## Sr-doped Cu at 400 K
ML-r2SCAN results
segregation free energy at grain boundaries (ΔF$_{seg}$): -2.0 eV

## Mg-doped Cu at 600 K
ML-r2SCAN results
segregation free energy at grain boundaries (ΔF$_{seg}$): -0.5 eV

## La-doped W at 450 K
ML-r2SCAN results
segregation free energy at grain boundaries (ΔF$_{seg}$): -2.7 eV

## Cd in Ni at 900 K
ML-r2SCAN results
segregation free energy at grain boundaries (ΔF$_{seg}$): -0.7 eV